- Al3Ag13 [#38]: ML-DFT (r2SCAN) resistivity at 300 K 6.9 μΩ cm
- (1 1 0)-oriented Y4SiSb2 surface [#122]: ML-r²SCAN+rVV10 work function 3.45 eV
- Ga5Mg2Ba2LiN8 [#10]: ML-DFT (r2SCAN) hole mass 1.61 m_e
- SnBa3O5 [#160], O vacancy: ML-DD-RSH-CAM (remark: further charges may be stable) transition level above valence band (+1/0) 4.10 eV
- TmVSn [P-62m]: ML-DFT (r2SCAN) resistivity at 300 K 115 μΩ cm
- germanium-arsenic-selenium glass (13 at.% Ge, 55 at.% As and 32 at.% Se): ML-DFT (r2SCAN) (remark: a learned potential made the glass) static dielectric constant 12.6
- AgCu6Ti2LaTe10 [#4]: ML-DFT (r2SCAN) estimated band gap 0.58 eV
- nickel-platinum-gold-selenium glass (42 at.% Ni, 16 at.% Pt, 11 at.% Au and 31 at.% Se): ML-DFT (r2SCAN) (remark: a learned potential made the glass; the modulus is about 15% above a fully relaxed glass's) Young's modulus 59 GPa
- ScYLi2K4Br12 [#2]: ML-r²SCAN+rVV10 mean electron mass 11.2 electron masses
- Na2MgAl10O16F2 [P3m1]: ML-DFT (r2SCAN) estimated band gap 5.02 eV
- (1 1 0)-oriented Pd4AgTe8 surface [#216]: ML-RPBE adsorption energy of CO by RPBE -0.45 eV
- Mg3As2O8 [#14]: ML-hybrid DFT (HSE06) estimated band gap 5.60 eV